Machine-learning estimates, not calculations

{"compound": "ZrO2", "system": "Au on interstitial sites in the +1 charge state, tetragonal", "method": "estimated HSE06", "hopping barrier for long-range diffusion [eV]": 1.49}
{"compound": "HfO2", "space_group": "Pca21", "system": "nearest-neighbor pair of P substituting for Hf and F on the O site", "method": "ML-HSE06", "binding energy for E_F pinned at mid-gap [eV]": 0.37}